These calculated values have been blurred a little, so none is exact.

For a pair made of C at the B position and an interstitial H atom in h-boron nitride, the approximate DFT-HSE06 binding energy (positive if they attract) (Fermi level at mid-gap) is about 2.15 eV.
The approximate DFT-r2SCAN data give the binding energy (positive if they attract) (S_N(+1) + v_N(0) → S_N–v_N(+1)) for a pair made of S at the N position and a missing N atom in c-boron nitride (remark: S_N–v_N can rearrange into a lower defect; v_N can rearrange into a lower defect) as about 0.90 eV.
In the case of a pair made of O at the C position and Sc at the Si position in 4H-carborundum, the binding energy (positive if they attract) (Fermi level at the valence band's top) from approximate DFT-HSE06 is 2.00 eV.
Approximate PBE0 predicts the binding energy (positive if they attract) (Si_La(+1) + v_O(+2) → Si_La–v_O(+3)) for a pair made of Si at the La position and a missing O atom in A-lanthanum(III) oxide to be about 0.14 eV.
We report the approximate DFT-HSE06 binding energy (positive if they attract) (Fermi level at the conduction band's bottom) for a pair made of Sn at the Hf position and Ti at the Hf position in m-hafnium dioxide as about -0.57 eV.
For a system consisting of a pair made of C at the O position and Zn at the Ga position in monoclinic gallia, the approximate PBE0 binding energy (positive if they attract) (C_O(-1) + Zn_Ga(-1) → C_O–Zn_Ga(-2)) is -0.80 eV.
Result for a pair made of Sn at the Ga position and a missing Ga atom in gallium(III) arsenide (remark: Sn_Ga–v_Ga can rearrange into a lower defect; v_Ga can rearrange into a lower defect), approximate DFT-r2SCAN level, binding energy (positive if they attract) (Sn_Ga(+1) + v_Ga(-1) → Sn_Ga–v_Ga(0)): about 0.55 eV.
For Al on C's site next to interstitial C in C (Fd-3m) (remark: Al_C–C_i(+3) has rearranged away from the named sites; Al_C–C_i(+3) may not be converged), approximate DFT-HSE06 gives the binding energy (positive if they attract) (Fermi level at the valence band's top) as 5.25 eV.
Entry for Ca on Al's site next to a vacancy of N in wurtzite AlN (P63mc): approximate DFT-HSE06 binding energy (positive if they attract) (Ca_Al(0) + v_N(+2) → Ca_Al–v_N(+2)) = about 3.50 eV.
Note that the approximate DFT-HSE06 binding energy (positive if they attract) (B_Al(0) + Zr_Al(0) → B_Al–Zr_Al(0)) for a pair made of B at the Al position and Zr at the Al position in aluminium nitride is 0.05 eV.
Here the binding energy (positive if they attract) (Ca_Hf(-2) + Ta_Hf(0) → Ca_Hf–Ta_Hf(-2)) for a pair made of Ca at the Hf position and Ta at the Hf position in monoclinic hafnium dioxide is given by approximate DFT-HSE06 as 0.4 eV.
Estimated binding energy (positive if they attract) (S_O(0) + v_Zn(+1) → S_O–v_Zn(+1)) for a pair made of S at the O position and a missing Zn atom in zinc(II) oxide (remark: S_O–v_Zn can rearrange into a lower defect) (approximate DFT-HSE06): 2.84 eV.
Estimated binding energy (positive if they attract) (B_Si(0) + O_i(+1) → B_Si–O_i(+1)) for B on Si's site next to interstitial O in 4H-SiC (P63mc) (remark: B_Si–O_i(+1) can rearrange into a lower defect; B_Si–O_i can rearrange into a lower defect) (approximate DFT-HSE06): about 2.03 eV.
The value we adopt for the approximate PBE0 binding energy (positive if they attract) (Ti_Ga(+1) + H_i(+1) → Ti_Ga–H_i(+2)) of a pair made of Ti at the Ga position and an interstitial H atom in monoclinic gallia is about -0.50 eV.
For a pair made of Y at the Al position and a missing Al atom in aluminium nitride (remark: Y_Al–v_Al can rearrange into a lower defect; v_Al can rearrange into a lower defect), the approximate DFT-HSE06 binding energy (positive if they attract) (Y_Al(0) + v_Al(-2) → Y_Al–v_Al(-2)) is 0.8 eV.
